Crystal, Symmetry, Functional, Result
La2Cu2Zn, "P4/mbm, tetragonal", ML-r²SCAN, intensity reflection coefficient at 550 nm 55.4 %
BiNi2Se4, "P4/nnc, tetragonal", ML-r2SCAN+rVV10, first-moment Debye temperature 295 K